Machine-learning estimates for materials that may not exist (not simulated directly).

Formula & Symmetry & System & Method & Remark & Result \\
\hline
Ti$_{3}$Al(0001) (P6$_{3}$/mmc) contact on CuInSe$_{2}$(110) (I$\bar{4}$2d) & - & - & ML-r²SCAN+rVV10 with HSE06 band edges & this method failed a lab check & electron barrier -0.27 eV \\
(0001)-oriented AgTe$_{2}$Tm surface & P3m1 & - & ML-r2SCAN & - & surface energy 0.26 J/m² \\
GeF2 & P4/n & - & ML-r²SCAN+rVV10 & - & mean electron effective mass 0.96 electron masses \\
2L-Ca(OH)$_{2}$(H$_{2}$O) & - & - & ML-r²SCAN+rVV10 & this method failed a lab check & work of separation 0.580 J/m² \\
ZnMgS (25% Zn)/In$_{0.6875}$Al$_{0.3125}$As$_{0.75}$Sb$_{0.25}$ heterojunction (substrate: GaAs(001)) & - & - & ML-HSE06 with spin–orbit coupling & this method failed a lab check & hole barrier from the first layer into the second -2.49 eV \\
interface between Fe$_{3}$Si and SiGe(110) & - & - & ML-r²SCAN with HSE06 band edges & this method failed a lab check & electron barrier 0.59 eV \\
amorphous Y$_{35.4}$Ba$_{11.8}$O$_{28.5}$N$_{24.3}$ & - & - & ML-r2SCAN & a learned potential made the glass & static dielectric constant 20.2 \\
GaNbO$_{3}$ & C2/m & neodymium-on-gallium substitution, defect formation energy minimized over growth conditions & ML-r²SCAN with HSE06 band edges & further charges may be stable & formation energy with Fermi level in mid gap 2.00 eV \\
ZnSi–SiO$_{2}$ interface & - & - & ML-r2SCAN & a learned potential made the glass & unrelaxed work of separation 0.47 J/m² \\
Sr$_{4}$P$_{2}$O(001) (I4/mmm)/SrMg$_{2}$N$_{2}$(0001) (P$\bar{3}$m1) junction, lattice match 2 & - & - & ML-r²SCAN+rVV10 & this method failed a lab check & work of separation 0.78 J/m² \\
interface between RhSn$_{2}$ and c-BN(110) & - & - & ML-r²SCAN with HSE06 band edges & this method failed a lab check & electron barrier 2.36 eV \\
Ag$_{5}$Al$_{5}$Ga$_{5}$Mg$_{4}$Zn & P6$_{3}$/mmc & - & ML-r2SCAN & - & shear modulus 33.0 GPa \\
bcc Pd & - & $\mathrm{V_{Pd}}$ migration, path: the easiest & ML-r²SCAN on a learned potential's paths & - & migration barrier 0.88 eV \\
(001)-oriented As$_{2}$Fe$_{3}$O$_{8}$ surface & P$\bar{1}$ & - & ML-r2SCAN & - & ionization potential 4.56 eV \\
MoN$_{7}$SSr$_{7}$ & P2/c & 300 K & ML-r2SCAN & - & isotopically pure lattice thermal conductivity 1.86 W/(m K) \\
B$_{3}$Hf$_{4}$N & C2/m & - & ML-r2SCAN & - & resistivity at 300 K 26.0 μΩ cm \\
(100)-oriented Be$_{2}$HfSe$_{4}$ surface & P$\bar{4}$2m & - & ML-r²SCAN+rVV10 & - & surface energy 0.45 J/m² \\
Ag$_{2}$Cr$_{3}$NbS$_{8}$ & C2 & 300 K & ML-r2SCAN & - & isotopically pure lattice thermal conductivity 2.33 W/(m K) \\
Ta(110)/BN(110) (zinc blende type) & - & - & ML-r²SCAN+rVV10 with HSE06 band edges & - & electron barrier 3.26 eV \\
Ga$_{2}$InLaSi & I4mm & - & ML-r2SCAN & - & predicted band gap 0.00 eV \\
(001)-oriented Co$_{3}$CuGa$_{4}$ surface & P4/mmm & - & ML-r2SCAN & - & work function 4.48 eV \\
Ba7Y7Mg20Cu28Ag2Pt & P-6 & - & ML-r2SCAN & - & predicted band gap 0.00 eV \\
AlCOSc & P6$_{3}$mc & phosphorus-on-carbon substitution & ML-HSE06 & further charges may be stable & transition level above valence band (0/-1) 2.29 eV \\
Ag$_{4}$Ge$_{2}$MnS$_{7}$ & Cc & - & ML-HSE06 & - & predicted band gap 2.13 eV \\
(010)-oriented N$_{3}$O$_{10}$V surface & P2$_{1}$/c & - & ML-r²SCAN+rVV10 & - & ionization potential 8.48 eV \\
interface between Gd$_{3}$Si$_{5}$ and β-Ga$_{2}$O$_{3}$(001) & - & - & ML-r²SCAN with HSE06 band edges & this method failed a lab check; 4f levels left out & electron barrier -0.08 eV \\
Ba2TaN3 & C2/c & - & ML-G0W0 with spin-orbit coupling & - & predicted band gap 3.38 eV \\
Os(10$\bar{1}$0) (P6$_{3}$/mmc)/ScPtSb(100) (F$\bar{4}$3m) junction & - & - & ML-r²SCAN+rVV10 & this method failed a lab check & work of separation 3.26 J/m² \\
K$_{2}$NaNbS$_{4}$ & Fddd & 300 K & ML-r²SCAN+rVV10 & - & isotopically pure lattice thermal conductivity 0.51 W/(m K) \\
(100)-oriented ordered Mg$_{0.5}$Zn$_{0.5}$Cl$_{2}$ surface & I4$_{1}$cd & - & ML-r²SCAN+rVV10 & - & surface energy 0.29 J/m² \\
amorphous Si$_{0.77}$Mg$_{0.09}$K$_{0.07}$Zr$_{0.07}$O$_x$ & - & - & ML-r²SCAN+rVV10 & a learned potential made the glass & Young's modulus 62 GPa \\
Zr$_{5}$Al$_{3}$C(10$\bar{1}$0) (P6$_{3}$/mcm)/MgAs(10$\bar{1}$0) (P6$_{3}$/mmc) junction & - & - & ML-r²SCAN+rVV10 & this method failed a lab check & work of separation 2.08 J/m² \\